Read every value below as a machine-learned estimate of what the stated method would give, not as a calculation or measurement. Some random noise has been added.

Property: work of separation after relaxation; system: Sr₂TiO₄ (001) covered first with 0.71 ML of boron and then with Rh (111) (remark: this method failed a lab check: a work of adhesion's change between two substrates); ML-predicted r2SCAN+rVV10 value: about 2.7 J/m2.
Going by ML-predicted r2SCAN, the relaxed film-substrate work of separation for the CuAu (101)/Ta₂Si (112) interface after the addition of a sheet density of 9.7e14 chromium atoms per cm² (remark: not checked against measurements) should be about 3.06 J/m2.
Applied to a layer of Rh (111) on a substrate of MgF₂ (101) with 0.24 ML of aluminum sandwiched between them (remark: this method failed a lab check: a work of adhesion's change between two substrates), ML-predicted r2SCAN+rVV10 gives the impurity-modified work of separation as about 0.9 J/m2.
Applied to N-terminated Ta₂N (112̄1) coated with Ta (110), with oxygen at a dose of 3.9e14 cm^-2 at the boundary (remark: not checked against measurements), ML-predicted r2SCAN gives the work of separation (relaxed, with the impurity staying on whichever surface gives the lower energy) as 2.71 J/m2.
System: the Ru (0001)/Hf-terminated HfB₂ (0001) stack with 5.0e14 hydrogen atoms per square centimetre between the layers (remark: this method has passed no lab check, and failed one on pairs that react); functional: ML-predicted r2SCAN+rVV10; interfacial work of separation: 4.5 J/m2.
ML-predicted r2SCAN+rVV10 puts the interfacial work of separation for Mo (110) bonded to Sc₂O₃ (110) with 2.9 atoms of nitrogen per square nanometre in between (remark: this method failed a lab check: a work of adhesion's change between two substrates) at 1.3 J/m2.
In ML-predicted r2SCAN+rVV10, the relaxed work of separation associated with an overlayer of Al₃Sc (111) on α-cristobalite-type SiO₂ (001) with 10.4 carbon atoms per square nanometre at the buried interface (remark: this method failed a lab check: a work of adhesion's change between two substrates) is 2.0 J/m2.
In the case of Pd (001)/MoO₂ (1̄01) with 7.4 atoms/nm² of sulfur between film and substrate (remark: this method has passed no lab check, and failed one on pairs that react), the relaxed film-substrate work of separation from ML-predicted r2SCAN+rVV10 is 0.2 J/m2.
We report the ML-predicted r2SCAN+rVV10 separation energy per unit area (after relaxation, impurity kept on the side that minimizes the energy) for Cr (110) on VSi-terminated V₃Si (001) with 6.1e14 phosphorus atoms per square centimetre trapped beneath the film (remark: this method has passed no lab check, and failed one on pairs that react) as about 3.52 J/m2.
The value we adopt for the ML-predicted r2SCAN work of adhesion (energy per area to part the interface into relaxed surfaces, leaving the impurity where the energy is lower) of an interface holding 3.6 atoms/nm² of oxygen between Sb (0001) and C54-type TiSi₂ (001) (remark: not checked against measurements) is 0.4 J/m2.
The relaxed work of separation that ML-predicted r2SCAN assigns to Nb (110) in contact with YF₃ (010) across an interface containing nitrogen at an areal density of 6.0 nm^-2 (remark: not checked against measurements) is 0.8 J/m2.
Here the impurity-modified work of separation for CuZn (110) on rock salt-type TaN (001) with hydrogen at 5.2 atoms per nm² where the two meet (remark: not checked against measurements) is given by ML-predicted r2SCAN as 1.2 J/m2.
For the W (110)/MgO (001) interface after the addition of manganese at an areal density of 4.5 nm^-2 (remark: not checked against measurements), the relaxed work of separation (impurity left on the energetically preferred surface) expected from ML-predicted r2SCAN is about 1.1 J/m2.
The table lists the ML-predicted r2SCAN+rVV10 relaxed separation energy per unit area for the Os (0001)/rutile-type TiO₂ (100) stack with hydrogen at 13.3 atoms per nm² between the layers (remark: this method failed a lab check: a work of adhesion's change between two substrates) as about 0.54 J/m2.
The ML-predicted r2SCAN data give the relaxed film-substrate work of separation for Au (111) on YVO₄ (100) with 3.4 atoms of fluorine per square nanometre trapped beneath the film (remark: not checked against measurements) as 0.8 J/m2.
The relaxed film-substrate work of separation for Rh (111) on LiNbO₃ (112̄0) with a sheet density of 4.1e14 boron atoms per cm² where the two meet (remark: this method failed a lab check: a work of adhesion's change between two substrates), according to ML-predicted r2SCAN+rVV10, is 1.7 J/m2.
